Approximate values from a learned model for materials that may not exist:

At the ML-DFT (r2SCAN) level, the (011̄8) surface plane of rhombohedral Be₇C₂N₂ (No. 160) shows an ionization potential of 3.85 eV. At the ML-r2SCAN+rVV10 level, a film of rhombohedral PdCoO₂ (0001) on cubic C (100) (remark: this method failed a lab check) shows a work of separation of 5.03 J/m². At the ML-r2SCAN+rVV10 with HSE06 band edges level, Re (0001) deposited on SnO (001) shows an electron barrier of -0.17 eV. At the ML-r2SCAN+rVV10 level, YCl3·6H2O (P2/c) shows a mean electron mass of 0.49 electron masses. According to ML-DFT (r2SCAN), monoclinic Co₂Y₂Zn₃ (No. 12) has a plasma frequency of 2.80 eV. According to ML-DFT (r2SCAN), amorphous N76La24 oxynitride with 25% N (remark: a learned potential made the glass) has a static dielectric constant of 11.0. At the ML-DFT (r2SCAN) level, the crystalline HfZrN₂/amorphous ZrO₂ interface (remark: a learned potential made the glass; this method failed a lab check) shows an effective work function of 3.63 eV. According to ML-r2SCAN+rVV10, orthorhombic Cu₆Ga₆Ir₂PdZn₃ (No. 44) has a bulk modulus of 151 GPa. At the ML-r2SCAN+rVV10 level, the (0001) surface of KCrS2 (R-3m) shows an ionization potential of 1.43 eV. At the ML-DFT (r2SCAN) level, crystalline W3Au on amorphous HfO2 with 4.5 O/nm² between them (remark: a learned potential made the glass) shows a unrelaxed work of separation of 3.00 J/m². At the ML-r2SCAN+rVV10 with HSE06 band edges level, the orthorhombic CaNb₂O₄ (100)/cubic SrTiO₃ (110) interface, fit 4 shows a valence offset (film less substrate) of 3.09 eV. At the ML-DFT (r2SCAN) level, the interface between TiCr₂ and CdSe (0001) shows an interface energy of 0.16 J/m².